Neural-network predictions for real and hypothetical materials.

Calculations on La–Sc–P–O glass (24.5 at.% La, 11.7 at.% Sc, 2.7 at.% P and 61.1 at.% O) with ML-r²SCAN+rVV10 (remark: a learned potential made the glass) yield a density of 5.51 g/cm³.